Estimates for ideal, clean interfaces

| Crystal | Functional | Ideal work of separation [J m-2] |
|---|---|---|
| CuAl(001) [C2/m]/LaS(100) [Fm-3m] | estimated r2SCAN+rVV10 | 1.67 |